According to ML-HSE06 with spin–orbit coupling, Zn0.5625Cd0.4375Se/GaAs0.125Sb0.875 on InP(110) (remark: this method failed a lab check) has a CBM of the second layer relative to the first layer of 0.48 eV.